Task: estimate the ML-r²SCAN+rVV10 with HSE06 band edges result for Os(0001) in contact with Sr-ended orthorhombic perovskite-structured SrZrO3(010).
Answer: electron Schottky barrier 2.12 eV

Task: estimate the ML-r²SCAN+rVV10 with HSE06 band edges result for Zn(0001) in contact with rock salt-structured LiCl(110).
Answer: electron Schottky barrier 3.93 eV

Q: What does ML-r²SCAN+rVV10 with HSE06 band edges give for W(110) in contact with SiC(110) (zinc blende type)?
A: The electron Schottky barrier is 0.52 eV.

Q: What does ML-r²SCAN+rVV10 with HSE06 band edges give for Au(111) in contact with scheelite-structured CaMoO4(001)?
A: The electron Schottky barrier is 1.17 eV.

Task: estimate the ML-r²SCAN+rVV10 with HSE06 band edges result for Cu(111) in contact with fluorite-structured CeO2(110).
Answer: electron Schottky barrier 0.94 eV

Task: estimate the ML-r²SCAN+rVV10 with HSE06 band edges result for CuZn(110) in contact with rock salt-structured SrO(110).
Answer: electron Schottky barrier 1.69 eV

Q: What does ML-r²SCAN+rVV10 with HSE06 band edges give for TiN(001) in contact with β-YF3-structured YF3(010)?
A: The electron Schottky barrier is 2.26 eV.

Task: estimate the ML-r²SCAN+rVV10 with HSE06 band edges result for Cu(001) in contact with M′-fergusonite-structured YTaO4(010).
Answer: electron Schottky barrier 1.03 eV

Q: What does ML-r²SCAN+rVV10 with HSE06 band edges give for Pt3Sn(111) on SiC(11−20) (4H structure)?
A: The electron Schottky barrier is 1.74 eV.

Q: What does ML-r²SCAN+rVV10 with HSE06 band edges give for Bi(0001) in contact with X1 oxyorthosilicate-structured La2SiO5(−101)?
A: The electron Schottky barrier is 3.26 eV.

Q: What does ML-r²SCAN+rVV10 with HSE06 band edges give for Ni(001) on In2O3(11−20) (corundum structure)?
A: The electron Schottky barrier is -0.47 eV.

Task: estimate the ML-r²SCAN+rVV10 with HSE06 band edges result for Ni(001) on LaOBr(001) (matlockite structure).
Answer: electron Schottky barrier 1.42 eV